Formula  Space group  Functional  Estimated onset above band gap [eV]
TcTeO6F  No. 14  ML-r2SCAN+rVV10 shifted to the HSE06 gap  0.14
NpRb2Si2S2  No. 12  ML-r2SCAN+rVV10 shifted to the HSE06 gap  0.15
MoAl3O6  No. 206  ML-r2SCAN+U shifted to the HSE06 gap  0.46
Ga2Si3Ir2Se8  No. 1  ML-r2SCAN shifted to the HSE06 gap  0.24
Ag3ICl2  Imm2  ML-r2SCAN+rVV10 shifted to the HSE06 gap  0.08
CsPoO3H  No. 2  ML-r2SCAN shifted to the HSE06 gap+SOC  0.14
C16H12FBrO2S  No. 2  ML-r2SCAN+rVV10 shifted to the HSE06 gap  0.05
CrTiBr5  I4/mmm  ML-r2SCAN+U shifted to the HSE06 gap  0.14
YBa2PO6  No. 19  ML-r2SCAN shifted to the HSE06 gap  0.31
Mg3Si2GeO9  No. 11  ML-r2SCAN+rVV10 shifted to the HSE06 gap  0.40
Ge2SeS3  No. 8  ML-r2SCAN+rVV10 shifted to the HSE06 gap  0.61
HgBe6Mg9Ca2Te18  No. 146  ML-r2SCAN+rVV10 shifted to the HSE06 gap  0.24
Ga2AlRbCs2Te6  No. 6  ML-r2SCAN+rVV10 shifted to the HSE06 gap  0.32
BiSbS3  No. 62  ML-r2SCAN+rVV10 shifted to the HSE06 gap  0.20
Ni4In2Cr3Nb14Mg3O48  No. 1  ML-r2SCAN+U shifted to the HSE06 gap  0.07
U2KCs2Ge6O17  No. 6  ML-r2SCAN+U shifted to the HSE06 gap  0.57
Li2CdMnTe2S2  C2  ML-r2SCAN shifted to the HSE06 gap  0.17
InGd3O6  No. 36  ML-r2SCAN shifted to the HSE06 gap  0.25
COSBr2  No. 5  ML-r2SCAN+rVV10 shifted to the HSE06 gap  0.14
CuHf3S6I7  No. 14  ML-r2SCAN+rVV10 shifted to the HSE06 gap  0.18
C22H24Al2O8  No. 2  ML-r2SCAN+rVV10 shifted to the HSE06 gap  0.04
Nb2SiS10  No. 18  ML-r2SCAN+rVV10 shifted to the HSE06 gap  0.12
C14H10CdO6S2  C2/c  ML-r2SCAN+rVV10 shifted to the HSE06 gap  0.06
MgBa2Cl6  No. 14  ML-r2SCAN+rVV10 shifted to the HSE06 gap  0.17